Surrogate-model predictions

With ML-predicted HSE06, we obtain for C atom at an interstitial site, q = +4 in θ-Al2O3 a kinetic barrier to long-range diffusion of 1.73 eV.
With ML-estimated HSE06, we obtain for Ca on Hf's site next to Se on O's site in monoclinic HfO2 (remark: shallow levels aren't counted) a +4/+2 charge-state transition energy above the VBM of 1.18 eV.